Surrogate-model predictions

We ran surrogate DFT-r2SCAN on vanadium migration by the interstitial mechanism in C (Fd-3m) (diamond-cubic, charge +2) and found that its migration barrier is 2.46 eV.

When the nearest-neighbour configuration of a single Mn atom replacing Al and substitutional Si on the Al site in w-AlN is calculated with estimated HSE06, the binding energy in the neutral charge state is 3.98 eV.

We ran ML-estimated HSE06 on one S atom in place of a host O atom next to S substituting for O in alpha-quartz GeO2 (P3121) and found that its fixed-charge binding energy for S_O(0) + S_O(0) → S_O–S_O(0) is 0.17 eV.

We ran estimated HSE06 on Al on Si's site next to B on Si's site in zircon, ZrSiO4 and found that its pair binding energy (Al_Si(-1) + B_Si(0) → Al_Si–B_Si(-1)) is 0.3 eV.

When the Se_Ge-Fe_i pair in zinc-blende SiGe (an ordered alloy) is calculated with surrogate HSE06, the binding energy evaluated at mid-gap is 0.15 eV.

We ran ML-HSE06 on substitutional P on the Cd site and Fe on the Cd sublattice side by side in zinc-blende CdTe and found that its charge-neutral pair binding energy is 0.17 eV.

When the nearest-neighbour configuration of Br occupying one Si site and interstitial Na in Si-I is calculated with estimated HSE06 (remark: shallow levels aren't counted), the transition level above valence band (+1/0) is 0.87 eV.

We ran surrogate HSE06 on F substituting for C next to a Ni atom at an interstitial site in 4H-SiC (P63mc) and found that its binding energy evaluated at the valence band's top is -0.48 eV.

When a complex of Ga substituting for O and an interstitial N atom at nearest-neighbour separation in α-quartz SiO2 is calculated with ML-HSE06, the energy gain upon Ga_O(+3) + N_i(+1) → Ga_O–N_i(+4) is 0.74 eV.

When F on the O sublattice immediately neighbouring Sr at a site normally held by La in rhombohedral LaAlO3 is calculated with ML-estimated HSE06, the binding energy of the neutral pair is 5.36 eV.

We ran ML-HSE06 on substitutional calcium on the gallium sublattice paired with a Be_i interstitial in beta-Ga2O3 (C2/m) and found that its binding energy in the neutral charge state is 4.33 eV.

We ran surrogate HSE06 on the nearest-neighbour pair of the Ni interstitial and the Ni_i defect in wurtzite GaN and found that its binding energy evaluated at the conduction band's bottom is 0.4 eV.

We ran ML-HSE06 on B on Hf's site next to a vacancy of O in monoclinic HfO2 (remark: shallow levels aren't counted) and found that its 0/-1 level relative to the VBM is 4.39 eV.

When B on Ge's site next to interstitial Cr in diamond-cubic Ge (Fd-3m) is calculated with estimated HSE06 (remark: shallow levels aren't counted), the +1/0 ionization level above the VBM is 0.31 eV.

When the W_Zr-Be_i pair in monoclinic ZrO2 is calculated with estimated HSE06 (remark: shallow levels aren't counted), the +2/0 transition level relative to the CBM (downward) is 1.01 eV.

We ran ML-predicted HSE06 on an empty O lattice site in the first coordination shell of the In-on-Hf substitution in HfZrO4 (Pc) (an ordered alloy) and found that its binding energy (positive if they attract) (Fermi level at the conduction band's bottom) is 0.94 eV.